ML estimates for materials that may not exist.

ML-r2SCAN and r2SCAN+rVV10 run on Zn5Ga2Te5Se3 (I-4) finished: ε_∞ = 7.86
ML-r2SCAN meta-GGA run on Ca3SiO5 (No. 215) finished: electronic part of the relative permittivity at the r²SCAN level = 2.96
ML-r2SCAN and r2SCAN+rVV10 run on PbFCl-type CaHBr finished: ε_∞ = 3.71
ML-r2SCAN+U and HSE06 run on Ca3Mg3Ni6Pt2O16 (P-1) finished: ε_∞ = 4.38
ML-r2SCAN meta-GGA run on Tb3ScCrAsSe9 (No. 155) finished: electronic part of the relative permittivity at the r²SCAN level = 10.9
ML-HSE06 hybrid DFT run on ordered Na1.5Li0.5ZrSe3 (No. 12) finished: ε_∞ = 6.35
ML-HSE06 hybrid DFT run on YBiSeS2 (No. 160) finished: ε_∞ = 8.1
ML-r2SCAN+U and HSE06 run on FeTi2O2(NO4)2 (No. 14) finished: ε_∞ = 3.59
ML-HSE06 hybrid DFT run on Ba2MnGe2O7 (P-421m) finished: ε_∞ = 2.99
ML-r2SCAN and r2SCAN+rVV10 run on In(TeO3)Br (P21/c) finished: ε_∞ = 4.36
ML-HSE06 hybrid DFT run on Sc3O4F (No. 63) finished: ε_∞ = 3.34
ML-r2SCANh run on AcMoO4 (P21/c) finished: ε_∞ = 4.70
ML-HSE06 hybrid DFT run on SrSn4Te5 (No. 2) finished: ε_∞ = 21.3
ML-r2SCAN and HSE06 run on Zn2CoO4 (No. 91) finished: ε_∞ = 5.77
ML-r2SCAN+U and HSE06 run on LaCrSnO6 (P-31c) finished: ε_∞ = 5.11
ML-r2SCAN meta-GGA run on ordered Sn0.875Ge1.125O3 (No. 146) finished: electronic part of the relative permittivity at the r²SCAN level = 4.00